Estimates for ideal, clean interfaces

Task: estimate the estimated r2SCAN+rVV10 result for a LaZn (110) [Pm-3m]/FePd (001) [P4/mmm] junction.
Answer: work of separation per unit area 3 J m-2

Q: What does estimated r2SCAN+rVV10 give for a Nb2AlC (10-10) [P6_3/mmc]/Tm (0001) [P6_3/mmc] junction?
A: The work of separation per unit area is 2.79 J m-2.

Q: What does estimated r2SCAN+rVV10 give for a Bi (01-12) [R-3m]/RuSi (110) [P2_13] junction (remark: this method failed a lab check: work of separation)?
A: The work of separation per unit area is 1.77 J m-2.

Task: estimate the estimated r2SCAN+rVV10 result for Fm-3m GdSb(100) on Pnnm PtGe2(110).
Answer: work of separation per unit area 1.41 J m-2